Machine-learning estimates, not calculations

{"compound": "wurtzite BeO", "space_group": "P63mc", "system": "Ca_Be substitution paired with a N_O substitution", "method": "ML-estimated HSE06", "reaction energy gain for Ca_Be(0) + N_O(+1) → Ca_Be–N_O(+1) [eV]": 1.23}
{"compound": "α-quartz SiO2", "system": "Nb_Si substitutional defect adjacent to a single Li interstitial", "method": "ML-predicted HSE06", "binding energy (positive if they attract) (Fermi level at the valence band's top) [eV]": -0.93}
{"compound": "wurtzite GaN", "system": "Be_Ga-Hf_Ga pair", "method": "ML-predicted HSE06", "binding energy with the Fermi level at the valence band's top [eV]": 0.19}
{"compound": "germanium", "system": "Au on Ge's site next to S on Ge's site", "method": "ML-HSE06", "binding energy of the pair in charge state 0 [eV]": 1.59}
{"compound": "θ-Al2O3", "system": "Cu at a site normally held by Al directly beside a vacancy on the O sublattice", "method": "surrogate HSE06", "energy released by the reaction Cu_Al(0) + v_O(+2) → Cu_Al–v_O(+2) [eV]": 0.99}
{"compound": "wurtzite AlN", "system": "nearest-neighbor pair of tin in place of one aluminum atom and magnesium replacing an aluminum atom", "method": "estimated HSE06", "binding energy (positive if they attract) (Mg_Al(-1) + Sn_Al(+1) → Mg_Al–Sn_Al(0)) [eV]": 0.56}
{"compound": "monoclinic HfO2", "space_group": "P21/c", "system": "1NN complex of one Sn atom in place of a host Hf atom with the N_O substitutional defect", "method": "estimated HSE06", "binding energy (positive if they attract) (N_O(+3) + Sn_Hf(0) → N_O–Sn_Hf(+3)) [eV]": 0.59}
{"compound": "tetragonal SnO", "system": "In occupying one Sn site with the B-on-Sn substitution as its nearest neighbour", "method": "ML-predicted HSE06", "neutral-state association energy [eV]": 0.73}
{"compound": "2H-WSe2", "system": "complex of substitutional aluminum on the tungsten sublattice and substitutional gallium on the tungsten sublattice", "method": "ML-estimated HSE06", "stabilization energy of the pair in Al_W(-1) + Ga_W(0) → Al_W–Ga_W(-1) [eV]": 0.66}
{"compound": "ceria (CeO2)", "system": "Nb at a site normally held by Ce and W at a site normally held by Ce on neighbouring sites", "method": "ML-estimated HSE06", "pair binding energy (Nb_Ce(0) + W_Ce(0) → Nb_Ce–W_Ce(0)) [eV]": 0.33}
{"compound": "HfSiO4", "space_group": "I41/amd", "system": "Na_Hf-Y_Hf pair", "method": "ML-HSE06", "energy gain upon Na_Hf(+1) + Y_Hf(0) → Na_Hf–Y_Hf(+1) [eV]": 0.37}
{"compound": "4H-SiC", "space_group": "P63mc", "system": "As_C-F_i pair", "method": "ML-estimated HSE06", "neutral-state association energy [eV]": 3.78}
{"compound": "HfZrO4", "space_group": "Pc", "system": "nearest-neighbor pair of an O_i interstitial and a Be_i interstitial, an ordered alloy", "method": "ML-HSE06", "complex binding energy, Be_i(-2) + O_i(-2) → Be_i–O_i(-4) [eV]": 0.17}
{"compound": "diamond cubic Si", "space_group": "Fd-3m", "system": "interstitial Si atom and an interstitial F atom on neighbouring sites", "method": "surrogate HSE06", "equilibrium binding energy at mid-gap [eV]": 1.8}
{"compound": "InGaZnO4", "space_group": "P2/m", "system": "Sr on Zn's site next to Zr on Ga's site, an ordered alloy", "method": "surrogate HSE06", "binding energy when E_F lies at mid-gap [eV]": 0.12}
{"compound": "CuAu-I ordered InGaAs2", "system": "Sn on In's site next to interstitial Fe, an ordered alloy", "method": "ML-estimated HSE06", "energy lowering upon pairing, Sn_In(+1) + Fe_i(0) → Sn_In–Fe_i(+1) [eV]": 0.01}